Estimates, from a fitted model

Table. ML-estimated forbidden gap [electronvolts].
Li0.9Na2.1AlP2 = 2.19
Al1.76Fe0.24O3 = 3.96
Bi2Te1.62Se1.38 = 0.22
LaAsZn2O6 = 4.05
CdY2Se2S6 = 2.06
Pb0.9Cu0.1Se (Fm-3m) = 0.40
I0.92Cl0.08 = 1.26
NaK2N = 1.02
Tl2Na2SiO6 = 2.81
Sn0.94Sr0.06Te = 0.29
CuTi1.13Sn0.87S4 = 0.52
Rb0.9Cs0.1MnF3 = 7.32
SbTeIn = 0.72
AgZnLuNa2Se4 = 2.04
K0.92Na0.08CrS2 = 1.73
Mg0.5Cu0.5O = 1.68